# Neural-network predictions for possibly hypothetical materials (not simulated directly)

ML-r²SCAN+rVV10 with HSE06 band edges predicts that Pna21 MgGeN2(100) on Fm-3m SrF2(111) has a valence offset (film less substrate) of 4.20 eV.